Machine-learning estimates, not calculations

{"compound": "BST50(100) [perovskite (110)] on top of strontium hafnate (001)", "method": "estimated r²SCAN+rVV10", "work of separation [J/m²]": 2.94}